{"formula": "CaLaPt₁₀Sb₂", "sg": "R3̄, #148", "xc": "ML-r2SCAN", "colour parameter L*": 80.8}